Rough figures, taken from calculations and perturbed at random

formula  symmetry  case  functional  remark  result
polar orthorhombic HfO2  Pca21  Al-vacancy pair (Al_Hf–v_O)  approximate HSE06  the host may rearrange around Al_Hf(+1)  binding energy (positive if they attract) (Fermi level at the host's own trapped hole's level) 0.45 eV
h-BN  P63/mmc  C-Si pair (C_B–Si_B)  approximate HSE06  -  binding energy (positive if they attract) (C_B(+1) + Si_B(0) → C_B–Si_B(+1)) 0.34 eV